Surrogate-model predictions

ML-estimated r2SCAN+rVV10 gives P213 RhSi(100) on P63/mmc Tm(0001) an interface separation energy of 3.76 J/m2.
ML-estimated r2SCAN+rVV10 gives I4/mcm TiSb2(110) on Fm-3m LaS(100) an interface separation energy of 1.42 J/m2.
ML-estimated r2SCAN+rVV10 predicts that BST50(110) [perovskite (100)] deposited on InGaN2(100) [wurtzite (11-20)] has an interface separation energy of 2.68 J/m2.
ML-estimated r2SCAN+rVV10 gives yttrium fluoride (010) deposited on YNiBi(110) an interface separation energy of 0.73 J/m2.
ML-estimated r2SCAN+rVV10 predicts that HfMo2(100) deposited on Pt2Ge(10-10) has an interface separation energy of 5.11 J/m2.
ML-estimated r2SCAN+rVV10 gives yttrium dodecaboride (110) deposited on Pd3S(001) an interface separation energy of 3.18 J/m2.
ML-estimated r2SCAN+rVV10 gives palladium diantimonide (111) deposited on KPrTe2(0001) (remark: this method failed a lab check: work of separation) an interface separation energy of 0.54 J/m2.
ML-estimated r2SCAN+rVV10 predicts that Y2BiO2(101) deposited on platinum ditelluride (0001) has an interface separation energy of 0.72 J/m2.
ML-estimated r2SCAN+rVV10 gives titanium(0001) deposited on nickel oxide (100) (remark: this method failed a lab check: work of separation) an interface separation energy of 2.35 J/m2.
ML-estimated r2SCAN+rVV10 predicts that pentavanadium trisilicide (100) deposited on trinickel diselenide (01-12) has an interface separation energy of 3.15 J/m2.
ML-estimated r2SCAN+rVV10 predicts that Fdd2 Sr3As4(010) on P-3m1 SrMg2Bi2(10-11) has an interface separation energy of 0.61 J/m2.
ML-estimated r2SCAN+rVV10 predicts that Ti-terminated lead titanate (100) with a strontium(001) overlayer (remark: this method failed a lab check: a work of adhesion's change between two substrates) has a work of interfacial separation per unit area of 1.99 J/m2.